Machine-learning estimates for real and hypothetical materials (not simulated directly)

Formula; Symmetry; Functional; Result
Cs4LiZr4Ag3Se12; P21/m; ML-r²SCAN+rVV10; shear modulus 18.0 GPa
ScIn3Ga4Te9(0 0 1) surface; P2; ML-r2SCAN; surface energy 0.13 J/m²